# Learned estimates of DFT results

ML-r2SCAN+rVV10 and r2SCAN gives Fr3Sb2Br9 in P-3m1 a sum of IR intensities of 2046 km/mol.
ML-r2SCAN gives TaFeSrO5 in No. 15 a sum of IR intensities of 10376 km/mol.
ML-r2SCAN+U and PBEsol+U gives MgCo3S4 in No. 215 a sum of IR intensities of 2046 km/mol.
ML-r2SCAN+U and HSE06 predicts that BaCuS2O8 in No. 12 has a sum of IR intensities of 7656 km/mol.
ML-r2SCAN gives Pd2Al2O7 in Fd-3m a sum of IR intensities of 7535 km/mol.
ML-r2SCAN predicts that Zr3Lu4O12 in No. 2 has a sum of IR intensities of 19012 km/mol.
ML-r2SCAN predicts that YP2Se7 in No. 1 has a sum of IR intensities of 2247 km/mol.
ML-r2SCAN predicts that NaAlSe2 in Pna21 has a sum of IR intensities of 1034 km/mol.
ML-r2SCAN+rVV10 and r2SCAN gives Be4Te3Se in R3m a sum of IR intensities of 3017 km/mol.
ML-r2SCAN predicts that HfGeO4 in I41/amd has a sum of IR intensities of 5260 km/mol.
ML-r2SCAN and PBEsol+U gives Au8NiCu7Cr16O32 in No. 160 a sum of IR intensities of 16176 km/mol.
ML-r2SCAN predicts that CaAgScF6 in P-31c has a sum of IR intensities of 2687 km/mol.